Machine-learning estimates (not first-principles results)

ML-r2SCAN run on PtNiY7Sr7 in Fm-3m finished: intraband plasma frequency = 1.61 eV
ML-r2SCAN run on PtPd4V5 in P4/mmm finished: intraband plasma frequency = 3.66 eV